Rough figures, taken from calculations and perturbed at random

With approximate HSE06, we obtain for a complex of the Cl-on-C substitution and C occupying one Si site at nearest-neighbour separation in 4H-SiC (remark: C_Si–Cl_C can rearrange into a lower defect) an association energy for C_Si(0) + Cl_C(+3) → C_Si–Cl_C(+3) of 1.25 eV. Calculations on the Hf_Al-H_i pair in theta-Al2O3 (space group C2/m) with approximate HSE06 yield a binding energy (positive if they attract) (Hf_Al(-1) + H_i(-1) → Hf_Al–H_i(-2)) of 0.41 eV. Calculations on Mg occupying one Al site next to Ge occupying one Al site in wurtzite AlN (space group P63mc) with approximate HSE06 yield a +1/0 level below the conduction band minimum of 5.48 eV. With approximate HSE06, we obtain for Sr on Zr's site next to Ti on Zr's site in baddeleyite (ZrO2) a transition level above valence band (-2/-3) of 4.6 eV. Calculations on the nearest-neighbour pair of Y substituting for Hf and the F_i defect in monoclinic HfO2 with approximate HSE06 (remark: Y_Hf–F_i(+1) can rearrange into a lower defect; Y_Hf–F_i(+1) is lower with its parts further apart; the host may rearrange around Y_Hf–F_i(+1); a lower state of Y_Hf–F_i(+1) may be missing; Y_Hf–F_i(0) can rearrange into a lower defect; the host may rearrange around Y_Hf–F_i(0); Y_Hf–F_i can rearrange into a lower defect) yield a thermodynamic +1/0 level above the valence band of 0.5 eV. Calculations on a V_Ga vacancy beside indium at a gallium site in wurtzite GaN (space group P63mc) with approximate HSE06 (remark: In_Ga–v_Ga(+1) can rearrange into a lower defect; In_Ga–v_Ga can rearrange into a lower defect) yield a binding energy (positive if they attract) (Fermi level at the valence band's top) of -0.01 eV.